Surrogate-model predictions

| crystal | space group | system | theory | remark | result |
|---|---|---|---|---|---|
| ZrSiO4 | I41/amd | Zn at a site normally held by Zr adjacent to one Mo atom in place of a host Zr atom | ML-predicted HSE06 | shallow levels aren't counted | ε(+1/0) referenced to the valence band edge 0.63 eV |
| ceria (CeO2) | - | 1NN complex of the Cr interstitial with Te occupying one O site | ML-estimated HSE06 | shallow levels aren't counted | E(-1/-2) − E_VBM 3.44 eV |
| wurtzite GaN | P63mc | Ge on Ga's site next to interstitial vanadium (V, which isn't a vacancy) | ML-predicted HSE06 | shallow levels aren't counted | (3+/2+) defect level above the top of the valence band 1.54 eV |
| theta-Al2O3 | - | N_O substitutional defect paired with Ga on the Al sublattice at nearest-neighbour distance | estimated HSE06 | shallow levels aren't counted | ε(+3/+1) referenced to the valence band edge 0.42 eV |